Machine-learning estimates, not calculations

low quartz (SiO2), H interstitial and Al occupying one Si site on neighbouring sites
functional: ML-estimated HSE06
binding energy (Fermi level at mid-gap): 1.68 eV

bixbyite In2O3, Ca on In's site next to Na on In's site
functional: surrogate HSE06
binding energy of the +1 complex: 1.31 eV